HfPd8Sb2 (Immm) | ML-HSE06 | estimated bandgap energy: 0.0 eV
Ba4Ca2YAgHf8O24 (Pm) | ML-DD-r2SCANH with spin-orbit coupling | estimated bandgap energy: 5.9 eV